Crystal & Space group & Case & Functional & Remark & (−/0) defect level above the top of the valence band [eV] \\
\hline
ZnBe3Te4 & P-43m & Li on Zn's site & ML-DD-RSH-CAM & further charges may be stable & 0.09 \\
ErMoO4Cl & C2/m & Ca on Er's site & ML-HSE06 & further charges may be stable; 4f levels left out & 0.72 \\
chalcopyrite BeGeP$_2$ & - & Ge-site Ga & ML-r2SCAN with HSE06 band edges & further charges may be stable & 0.05 \\
titanium pyroarsenate & C2/c & Ti-site Nb & ML-HSE06 & further charges may be stable & 4.08 \\
SrCO3 & P62 & interstitial Sr & ML-r2SCAN with HSE06 band edges & further charges may be stable & 5.33 \\
SrMgZnF$_6$ (strontium magnesium zinc fluoride) & P-31c & F-site Se & ML-r2SCAN with HSE06 band edges & further charges may be stable & 4.42 \\
MgGeSb2 & I-42d & Al on Ge's site & ML-r2SCAN+rVV10 with HSE06 band edges & further charges may be stable & 0.00 \\
AgAl$_3$As$_2$Te$_2$ & P-4m2 & Te-site N & ML-HSE06 & further charges may be stable & 0.09 \\
Cu$_2$ZnF$_8$ (copper zinc fluoride) & P2$_1$/c & F antisite on the Zn site & ML-r2SCAN with HSE06 band edges & further charges may be stable & 2.21 \\
olivine-type calcium thiosilicate & - & S-site F & ML-r2SCAN with HSE06 band edges & further charges may be stable & 3.02 \\
ordered SnTe$_{0.875}$S$_{0.125}$ & P-1 & Sn vacancy & ML-r2SCAN+rVV10 with HSE06 band edges & further charges may be stable & 0.00 \\
Mg$_2$TaN$_3$ (magnesium tantalum nitride) & C2/m & N-site S & ML-HSE06 & further charges may be stable & 2.35 \\